{"compound": "SiTa2O7", "space_group": "Pnna, orthorhombic", "method": "ML-r2SCAN", "shear modulus [GPa]": 78}
{"compound": "Pm-3m NiAl(110) on I4/mmm Sm2O2Te(102), fit 3", "method": "ML-r2SCAN+rVV10 with HSE06 band edges", "remark": "this method failed a lab check; 4f levels left out", "ΦBn [eV]": 1.03}
{"compound": "Sr23SnTa4H32", "space_group": "Cm, monoclinic", "method": "ML-r2SCAN", "incompressibility [GPa]": 33.4}
{"compound": "VPd2 on top of ZnSe (001)", "method": "ML-r2SCAN", "γ_int [J/m^2]": 0.83}
{"compound": "ZrB12 (110) [Fm-3m] deposited on ScSe (0001) [P-6m2]", "method": "ML-r2SCAN+rVV10 with HSE06 band edges", "remark": "this method failed a lab check", "ΦBn [eV]": 0.87}
{"compound": "Cu2Cr3NbSe8", "space_group": "C2, monoclinic", "method": "ML-HSE06", "estimated VBM–CBM gap [eV]": 0.00}
{"compound": "Sr3Ru4Sn4", "space_group": "I-43m, cubic", "method": "ML-r2SCAN", "enthalpy of formation [eV atom⁻¹]": -0.35}
{"compound": "LiNd4AuO8", "space_group": "Cmmm, orthorhombic", "system": "at 300 K", "method": "ML-r2SCAN", "lattice thermal conductivity without isotope scattering [W/m·K]": 5.0}
{"compound": "CaNb2O4 (011) [Pbcm] with an YP (100) [Fm-3m] overlayer", "method": "ML-r2SCAN+rVV10", "remark": "this method failed a lab check", "W_sep [J/m^2]": 1.18}
{"compound": "Bi2O2Se (112) [I4/mmm] on a BaSnO3 (100) [Pm-3m] substrate", "method": "ML-r2SCAN+rVV10 with HSE06 band edges", "band offset VBM(Bi2O2Se) − VBM(BaSnO3) [eV]": 1.51}
{"compound": "Pm-3m YPt3(110) on P3121 BaZnO2(10-10)", "method": "ML-r2SCAN+rVV10 with HSE06 band edges", "remark": "this method failed a lab check", "ΦBn [eV]": 1.31}
{"compound": "Sc2Zr2WSi3 (0001) surface", "space_group": "P-31m, trigonal", "method": "ML-PBEsol", "work function φ [eV]": 3.10}
{"compound": "Cs3K4Rb2V3Te12", "space_group": "P1, triclinic", "method": "ML-HSE06", "optical permittivity ε_opt": 5.24}
{"compound": "CdSe (cadmium selenide)", "space_group": "C2/m, monoclinic", "method": "ML-r2SCAN+rVV10", "enthalpy of formation [eV atom⁻¹]": -0.62}
{"compound": "MgAlGaP12Se13 (100) surface", "space_group": "I-4, tetragonal", "method": "ML-r2SCAN", "ionisation energy [eV]": 5.61}
{"compound": "interface between Ti (0001) and MgF2 (110)", "method": "ML-r2SCAN+rVV10", "remark": "this method failed a lab check", "W_sep [J/m^2]": 1.09}